Estimates for ideal, clean interfaces

surrogate r²SCAN+rVV10 gives Fm-3m Ag(111) deposited on Fm-3m Fe3Al(100) an interface separation energy of 2.53 J/m^2.
surrogate r²SCAN+rVV10 predicts that P63/m Nb3S4(10-10) deposited on P21/m ZrTe3(10-1) has an interface separation energy of 1.22 J/m^2.
surrogate r²SCAN+rVV10 gives P63/mmc Tc(10-10) deposited on I41/a CaWO4(101) (remark: this method failed a lab check: work of separation) an interface separation energy of 0.88 J/m^2.
surrogate r²SCAN+rVV10 predicts that P63/mmc Hf(10-11) deposited on R-3m Ba3V2O8(01-12) (remark: this method failed a lab check: work of separation) has an interface separation energy of 1.65 J/m^2.
surrogate r²SCAN+rVV10 predicts that Fddd BaAu2P4(001) deposited on I41/a SrAu2O4(112) has an interface separation energy of 2.22 J/m^2.
surrogate r²SCAN+rVV10 predicts that Pm-3m TiRe(111) on R-3m Bi2Te3(0001) (remark: this method failed a lab check: work of separation) has an interface separation energy of 2.63 J/m^2.
surrogate r²SCAN+rVV10 gives Pm-3m BaNbO3(100) on Fd-3m LaNi2(100) an interface separation energy of 2.01 J/m^2.
surrogate r²SCAN+rVV10 gives P-31c Ti3O(10-10) on I4/mcm W5Si3(100) an interface separation energy of 3.92 J/m^2.
surrogate r²SCAN+rVV10 predicts that Pm-3m LuPd(110) on R-3m KNdTe2(10-14) (remark: this method failed a lab check: work of separation) has an interface separation energy of 1.05 J/m^2.
surrogate r²SCAN+rVV10 predicts that Pnnm RuAs2(101) on F-43m TbNiSb(100) has an interface separation energy of 2.42 J/m^2.
surrogate r²SCAN+rVV10 predicts that Pb(001) on Ti-ended Ti5Si3(10−11) (Mn5Si3 structure) (remark: this method has passed no lab check, and failed one on pairs that react) has a work of interfacial separation per unit area of 1.91 J/m^2.
surrogate r²SCAN+rVV10 predicts that Cmcm ZrSi2(010) deposited on Im-3m K(100) has an interface separation energy of 1.27 J/m^2.
surrogate r²SCAN+rVV10 predicts that Pm-3m BaSnO3(110) on I4/mmm Bi2O2Se(103) has an interface separation energy of 1 J/m^2.
surrogate r²SCAN+rVV10 predicts that P63/mmc TaS2(0001) on I4/mmm VNi3(001) has an interface separation energy of 2.48 J/m^2.
surrogate r²SCAN+rVV10 predicts that Fm-3m HfN(100) on P213 FeSi(100) (remark: this method failed a lab check: work of separation) has an interface separation energy of 4.04 J/m^2.
surrogate r²SCAN+rVV10 gives Cmcm ZrSi2(010) deposited on Pm-3m FeNi3(100) an interface separation energy of 6.19 J/m^2.
surrogate r²SCAN+rVV10 predicts that the interface between Pd(001) and Ta-terminated TaN(0001) (ε-TaN structure) (remark: this method has passed no lab check, and failed one on pairs that react) has a work of interfacial separation per unit area of 5.83 J/m^2.
surrogate r²SCAN+rVV10 gives P4132 Mo3Al2C(110) on Fd-3m ScNi2(110) an interface separation energy of 4.66 J/m^2.
surrogate r²SCAN+rVV10 predicts that I4/mcm Pt3Ge(101) deposited on Fm-3m NaCl(100) (remark: this method failed a lab check: work of separation) has an interface separation energy of 0.44 J/m^2.
surrogate r²SCAN+rVV10 gives Im-3m Ta(110) deposited on I-43m Pd16S7(110) an interface separation energy of 4.36 J/m^2.
surrogate r²SCAN+rVV10 gives P-6m2 TaN(11-20) deposited on P2/c ScNbO4(110) (remark: this method failed a lab check: work of separation) an interface separation energy of 2.71 J/m^2.
surrogate r²SCAN+rVV10 predicts that Fm-3m MnS(100) deposited on Fd-3m Ca2Ta2O7(100) has an interface separation energy of 0.87 J/m^2.
surrogate r²SCAN+rVV10 gives I4/mmm In(101) deposited on F-43m ScPtSb(110) (remark: this method failed a lab check: work of separation) an interface separation energy of 1.42 J/m^2.
surrogate r²SCAN+rVV10 gives Cmc21 Al4CO4(010) on I4/mcm SrS2(112) an interface separation energy of 0.83 J/m^2.